Estimates for ideal, clean interfaces

Formula  Method  Remark  Work of separation W_sep [J/m2]
trigonal Sb2Te(0001)/hexagonal Si3N4(0001)  estimated r2SCAN+rVV10  this method failed a lab check: work of separation  1.28
orthorhombic Pd3S(001)/hexagonal Nb3Te4(10-10)  estimated r2SCAN+rVV10  -  1.9